A fitted model's guesses for known or invented materials (not calculations):

According to ML-DFT (r2SCAN), TaNi2Al5 in I4/mmm, tetragonal has a unscreened plasma energy of free electrons of 3.9 eV.

According to ML-r²SCAN with HSE06 band edges, Si incorporated on the N sublattice (SiN) in Sr2O(CN2) in R-3m, rhombohedral (in the growth that favours it most) (remark: further charges may be stable) has a formation energy with Fermi level at valence band top (charge +2) of 1.1 eV.

At the ML-r²SCAN+U level, Cu2AgCrF8 in Cmmm shows a distance to the next conduction band of its spin of 0.3 eV.

At the ML-DFT (r2SCAN) level, ZrRhCuV in F-43m, cubic shows a longitudinal sound speed of 5.1 km/s.

At the ML-DFT (r2SCAN) level, MnAl35ON35 in P3m1, trigonal shows a predicted gap slope with log volume of 0.4 eV.

According to ML-HSE06 with spin–orbit coupling, the interface of Al0.4375Ga0.5625As0.4375P0.5625 with InxAl1−xP (x = 0.1875), coherently strained to (001)-oriented In0.7Al0.3As has a predicted first layer's gap of 0.9 eV.

At the ML-r²SCAN+rVV10 level, Cd3Si7Ge2Sb4P2 in P3m1, trigonal (at 300 K) shows a lattice thermal conductivity (c) of 2.9 W/(m K).

According to ML-DFT (r2SCAN), AcCu3 in Pnma, orthorhombic has an interband ε2 (2 eV) of 17.

At the ML-DFT (r2SCAN) level, Sr3La2Cu in Immm, orthorhombic shows a colour CIELAB (L*) of 81.

According to ML-r²SCAN+rVV10 with HSE06 band edges, the ScPdSb(100) (F-43m)/Sr2Ge(100) (Pnma) heterointerface has a conduction offset (film less substrate) of 0.1 eV.

At the ML-r²SCAN+U level, Rb2Ni3ScO8 in Cc, monoclinic shows a Young's modulus of 83 GPa.

At the ML-DFT (r2SCAN) level, La2BaO4 in Pbam shows a hole Frohlich coupling of 5.

According to ML-DFT (r2SCAN), Pd3Ga2Bi2 in C2/m has a colour CIELAB (L*) of 82.

At the ML-r²SCAN+rVV10 level, AgHgAs3S2F13 in P3m1 shows a predicted least direct gap slope with log volume of 0.4 eV.

At the ML-r²SCAN+rVV10 level, La8SbP3Te4 in R-3m, rhombohedral shows a resistivity times mean free path along worst axis of 40 ×10⁻¹⁶ Ω m².

At the ML-DFT (r2SCAN) level, ThAlSi in I4_1md, tetragonal shows an absorption of a small sphere in water (700 to 1350 nm) of 4.8 μm²/μm³.

According to ML-DFT (r2SCAN), Zn4CuNi3Ru in P1, triclinic has an elastic constant (C12) of 135 GPa.

At the ML-DFT (r2SCAN) level, MnP4 in C222_1, orthorhombic shows a mean phonon frequency of 337 cm-1.

At the ML-DFT (r2SCAN) level, Ba4SrCa4 in I4/mmm shows a bulk over shear modulus of 2.0.

According to ML-DFT-PBEsol, LaMnSiN in P4/nmm, tetragonal has a Young's modulus of 199 GPa.

According to ML-hybrid DFT (HSE06), CaP(CO3)F2 in Pbcm, orthorhombic has a birefringence of 0.07.

At the ML-r²SCAN+rVV10 level, RhOF4 in P2_1/c, monoclinic shows a predicted least direct gap with spin-orbit coupling of 0.6 eV.

According to ML-r²SCAN with spin–orbit coupling, LiPaBr6 in C2 has a r2SCAN gap with the coupling of 2.0 eV.

According to ML-DFT (r2SCAN), Sr5Re3O15Br in P6_3cm, hexagonal (at 300 K) has a median speed (heat carriers) of 1.8 km/s.

At the ML-DFT (r2SCAN) level, Sr2GeAl in Amm2, orthorhombic shows an interband ε2 (3 eV) of 10.

According to ML-DFT (r2SCAN), Sr7Ca16Zn4Ni28Ag in P-6m2, hexagonal has an interband ε2 (0.75 eV) of 43.

According to ML-r²SCAN+U+rVV10, Cs2CdFe2I10 in R-3m (at 300 K) has a four phonon percent of heat carrying phonons scattering of 19.

At the ML-r²SCAN shifted to the HSE06 gap level, Ba5Re3Te15Cl in P63cm shows a refractive index at 589 nm (along c) of 3.8.

At the ML-r²SCAN+rVV10 level, Ba5InSn2AsPb4 in P-4m2, tetragonal shows a states at Fermi level of 0.28 per eV per atom.

According to ML-r²SCAN+rVV10, YNi2Te2 in Cmmm has a least unscreened plasma energy over polarisations of 2.2 eV.

According to ML-DFT (r2SCAN), In4RuAl3 in Pmmm, orthorhombic has a Young's modulus of 74 GPa.

At the ML-r²SCAN+U+rVV10 shifted to the HSE06 gap level, Cs2SrMnBr6 in P1, triclinic shows a birefringence at long wavelengths of 0.012.